Approximate values from a learned model for possibly hypothetical materials:

[ML-DFT-PBEsol] ZrPd₃ (Pm-3m, cubic): phonon-limited resistivity at 300 K = 12 μΩ cm
[ML-RPBE] BiMg2O2(AsO4) (Cmcm), (130) surface: adsorption energy of H by RPBE = 0.7 eV
[ML-DFT-r2SCAN] Mn (Fm-3m, cubic), dilute limit of Ru doping: heat of solution from its element = -0.5 eV
[ML-r2SCAN+rVV10] amorphous Ga₀.₅₆Sn₀.₂₇Ge₀.₁₇O₁.₇₂ (remark: a learned potential made the glass): formation energy = -1.9 eV/atom
[ML-r2SCAN+U and HSE06] NiTe₃O₁₀ (P-1, triclinic): electronic permittivity = 4.1
[ML-r2SCAN+rVV10 with HSE06 band edges] GaPO₄ (10-10)/LuPO₄ (110) heterointerface: valence offset (film less substrate) = -1.7 eV
[ML-DFT-r2SCAN] 95Bi2O3–5Ta2O5 glass (mol%) (remark: a learned potential made the glass): static dielectric constant = 26
[ML-DFT-r2SCAN] NiSO₃ (Pnma, orthorhombic): shear modulus = 61 GPa
[ML-DFT-r2SCAN] Ga₃S₄ (R-3, rhombohedral), single Ga ↔ S site swap, charge: 0: energy to exchange two nearby atoms = 3.2 eV
[ML-DFT-r2SCAN] crystalline HfN/a-ZrO₂, interfacial oxygen 4.5 nm⁻² (remark: a learned potential made the glass; this method failed a lab check): effective work function = 3.7 eV
[ML-r2SCAN+U and HSE06] CuMnAsO₄ (Cmcm, orthorhombic): electronic permittivity = 3.9
[ML-r2SCAN+rVV10] AlInN₂ (010) [wurtzite (10-10)] with an IrF₃ (01-12) overlayer (remark: this method failed a lab check): work of separation = 1.9 J/m²